Rough figures, taken from calculations and perturbed at random.

The predicted electron barrier for LaSi2/CdZnTe2(001) (remark: this method failed a lab check: a barrier's change between two contacts on one III–V crystal; this method failed a lab check: a barrier's change between two nitrides or other such compounds on Si or Ge), using approximate r²SCAN with HSE06 band edges, is about 0.43 eV.
Using approximate r²SCAN with HSE06 band edges, we find that the electron barrier for Zr2Si/Si(110), with C segregated at the interface (remark: this method failed its lab check) is 0.29 eV.
The approximate r²SCAN+rVV10 with HSE06 band edges functional places the electron barrier for P42/nmc Zn3P2(101) covered by P-3m1 Ti2O(0001) (remark: this method failed a lab check: a barrier's change between two metals on one substrate) at about 0.41 eV.
If you need the electron barrier for Pm-3n Mo3Ga(100) on Pca21 ZrO2(100) (remark: this method failed a lab check: a barrier's change between two metals on one substrate), approximate r²SCAN+rVV10 with HSE06 band edges gives 1.63 eV.
The short answer is that the approximate r²SCAN+rVV10 with HSE06 band edges electron barrier for Pm-3m ScAl3(111) on Pnma GeSe(100) (remark: this method failed a lab check: a barrier's change between two metals on one substrate) is about 0.57 eV.
Using approximate r²SCAN with hybrid band edges, we find that the electron barrier for the interface between amorphous AlGaO3 and 4H-SiC (remark: a learned potential made the glass; this method failed a lab check: barrier for electrons) is 0.08 eV.
If you need the electron barrier for I-4 ZnGa2Te4(100) covered by Fm-3m Pt(100) (remark: this method failed a lab check: a barrier's change between two metals on one substrate), approximate r²SCAN+rVV10 with HSE06 band edges gives 1.36 eV.
Here the electron barrier for Ho/BeTe(001) (remark: this method failed a lab check: a barrier's change between two contacts on one III–V crystal; this method failed a lab check: a barrier's change between two nitrides or other such compounds on Si or Ge; 4f levels left out) is given by approximate r²SCAN with HSE06 band edges as 1.15 eV.
Approximate r²SCAN with HSE06 band edges | NiZn/Si(111) (remark: this method failed its lab check) | electron barrier | about 0.49 eV
For the interface between amorphous GaYO3 and 4H-SiC (remark: a learned potential made the glass; this method failed a lab check: barrier for electrons), we find the approximate r²SCAN with hybrid band edges electron barrier to be about -0.09 eV.
The approximate r²SCAN+rVV10 with HSE06 band edges number for the electron barrier of an AuIn2(111) contact to BiOI monolayer (remark: this method failed a lab check: a barrier's change between two contacts, against spectra) is -0.33 eV.
With approximate r²SCAN+rVV10 with HSE06 band edges, the electron barrier for a NiSi2(110) contact to arsenene monolayer (remark: this method failed a lab check: a barrier's change between two contacts, against spectra) is 0.6 eV.
The value we adopt for the approximate r²SCAN with HSE06 band edges electron barrier of VNi3/InAs(110) (remark: this method failed its lab check) is -0.49 eV.
Approximate r²SCAN+rVV10 with HSE06 band edges predicts the electron barrier for P63/mmc Co(0001) on Fd-3m C(111) (remark: this method failed a lab check: a barrier's change between two metals on one substrate) to be 4.56 eV.
The approximate r²SCAN with HSE06 band edges value of the electron barrier for Mo2B/β-Ga2O3(-201) (remark: this method failed its lab check) is about 0.18 eV.
What does approximate r²SCAN with HSE06 band edges give for the electron barrier of Mg2Y/4H-SiC(000-1) (remark: this method failed its lab check)? 1.64 eV.
Question: For Pnnm RuSb2(101) covered by Fm-3m ScSb(100) (remark: this method failed a lab check: a barrier's change between two metals on one substrate), what is the electron barrier in approximate r²SCAN+rVV10 with HSE06 band edges? Answer: about 0.2 eV.
The approximate r²SCAN+rVV10 with HSE06 band edges functional places the electron barrier for C2/m CoGe(100) on I23 Bi12GeO20(110) (remark: this method failed a lab check: a barrier's change between two metals on one substrate) at 1.2 eV.
